These calculated values have been blurred a little, so none is exact

- HfZrO4 (Pc), gallium–tungsten defect pair (Ga_Hf–W_Hf), ordered alloy: approximate HSE06 (remark: a level of Ga_Hf–W_Hf may be missing) pair binding energy (Ga_Hf^{0} + W_Hf^{2+} -> (Ga_Hf–W_Hf)^{2+}, positive if bound) 0.11 eV